These calculated values have been blurred a little, so none is exact.

If approximate r2SCAN+rVV10 with HSE06 band edges is used for 1L-MoSi₂N₄/1L-SnS (remark: this method failed a lab check: barrier for holes), the resulting valence band discontinuity ΔE_v (positive if higher in SnS) is 0.44 eV.
In approximate r2SCAN+rVV10 with HSE06 band edges, the conduction band discontinuity ΔE_c (positive if higher in SiH) associated with 1L-SiH/1L-WSi₂N₄ is about 0.06 eV.
Entry for a substitutional S impurity at the O site paired with a substitutional Ga impurity at the Zn site in wurtzite zinc(II) oxide: approximate r2SCAN lowest energy found relative to the nearest-neighbour configuration for defects 3.79 Å apart in charge state +1 = -0.2 eV.
For B hopping between interstitial positions in cubic nickel (No. 225, fcc), approximate r2SCAN gives the 3D migration energy barrier E_m as about 0.9 eV.
Result for N_Ge or N_Si at the Si₀.₇₅Ge₀.₂₅/Si(110) interface (sheet concentration of 1.19×10¹⁴ atoms/cm²) (remark: another sort of site lies lower; the alloy is an ordered stand-in), approximate r2SCAN level, solute segregation energy ΔE_seg referenced to a bulk-like site in Si: about -0.2 eV.
The value we adopt for the approximate r2SCAN (VASP, relaxed) energy of segregation from the bulk of substitutional P on Si site 16, coordinated by 3 Ti, 1 Ge and 4 Si, in the amorphous layer at the Ti₀.₅₀(Si,Ge)0.50/Si₀.₅Ge₀.₅ interface (wide sample 10) is -1.40 eV.
We consider an O interstitial paired with a substitutional Zr impurity at the Si site in α-quartz silicon dioxide (No. 154), for which the approximate PBE0 (-/2-) level relative to the valence band maximum is about 4.3 eV.
If you need the peak energy of the highest guest-atom jump for Mg migration by the vacancy mechanism in La2O3 (P-3m1, hexagonal, on La's site, paired with a vacancy of La, charge -4) (remark: The guest and the vacancy have formal charges of one sign, so they may repel, and be kept together only by the definition), approximate HSE06 gives about 0.46 eV.
The entry for a substitutional O impurity at the As site paired with a substitutional O impurity at the As site in zinc blende aluminum arsenide (remark: the host may rearrange around O_As–O_As(0)) records the approximate HSE06 pairing energy for neutral defects (> 0 is attractive) as about 1.88 eV.
With approximate r2SCAN, the (+/0) level relative to the valence band maximum for a C interstitial paired with a substitutional B dopant in cubic diamond (carbon) is about 0.4 eV.
With the approximate r2SCAN+rVV10 with HSE06 band edges functional, the conduction band discontinuity ΔE_c (positive if higher in InAs) for InAs(110) on a TiO₂(110) [P4₂/mnm] substrate works out to about -1.45 eV.
This section concerns P-43m Cu3VSe4(110) on P-4m2 Ga2AsP(112) [zincblende (110)], whose valence band discontinuity ΔE_v (positive if higher in Cu₃VSe₄) in approximate r2SCAN+rVV10 with HSE06 band edges is -0.14 eV.
At the approximate HSE06 level, the pairing energy for (N_{O}-Vac_{O})³⁺ formed from N_{O}⁺ + Vac_{O}²⁺ (> 0 is attractive) for an O vacancy defect paired with a substitutional N impurity at the O site in β-gallia is -0.1 eV.
In this work, the valence band discontinuity ΔE_v (positive if higher in PdSe₂) for 1L-MoSSe/1L-PdSe₂ (remark: this method failed a lab check: barrier for holes) at the approximate r2SCAN+rVV10 with HSE06 band edges level is about 0.10 eV.
The approximate r2SCAN value of the segregation energy at the most favourable site for As in Au at 500 K is -0.43 eV.
With the approximate r2SCAN functional, the segregation energy at the most favourable site for Pt in W at 800 K works out to about -2.52 eV.
